{"compound": "Ni2Sc3Si2", "space_group": "#57", "method": "ML-r2SCAN meta-GGA", "predicted band gap [eV]": 0.00}